| Crystal | Symmetry | Functional | Estimated smallest direct gap [eV] |
|---|---|---|---|
| Ba$_{4}$N$_{2}$ClF | R$\bar{3}$m | ML-r2SCAN+rVV10 | 1.24 |
| Sr$_{2}$Na$_{4}$SiP$_{4}$ | Cc | ML-r2SCAN | 1.37 |